Within ML-r²SCAN, a V₃Pd contact to 3C-SiC(110) is found to have an interface energy of 1.8 J m-2.
a TaCr₂ contact to GaAs(001) was studied in ML-r²SCAN, where its interface energy equals 1.1 J m-2.
Within ML-r²SCAN, a CuTe contact to CdZnTe₂(001) is found to have an interface energy of 0.5 J m-2.
W5Si3 on Si(001), with segregated Sc was studied in ML-r²SCAN, where its interface energy equals 1.1 J m-2.
Within ML-r²SCAN, Rh on F-terminated diamond(001) is found to have an interface energy of -1.6 J m-2.
Ti5Sn3 on Cd2SeTe(110) was studied in ML-r²SCAN, where its interface energy equals 0.2 J m-2.
Within ML-r²SCAN, a Cu contact to Ga₂AsSb(001) is found to have an interface energy of 0.9 J m-2.
Within ML-r²SCAN, PtCoO2 on AlGaAs2(001) is found to have an interface energy of -3.2 J m-2.
a LaRu₂ contact to CdZnTe₂(110) was studied in ML-r²SCAN, where its interface energy equals -1.1 J m-2.
Within ML-r²SCAN, a LaIr₂ contact to SiGe(110) is found to have an interface energy of -0.1 J m-2.
a PdTe contact to InP(001) was studied in ML-r²SCAN, where its interface energy equals 0.5 J m-2.
Within ML-r²SCAN, YB12 on CdS(10-10) is found to have an interface energy of 1.4 J m-2.
Within ML-r²SCAN, AuGa on GaP(001) is found to have an interface energy of 0.9 J m-2.
Within ML-r²SCAN, a VNi₂ contact to GaN(0001) is found to have an interface energy of 1.9 J m-2.
ZrNi2Ga on β-Ga2O3(-201) was studied in ML-r²SCAN, where its interface energy equals -0.9 J m-2.
Within ML-r²SCAN, a LaOs₂ contact to Si(111) is found to have an interface energy of -0.9 J m-2.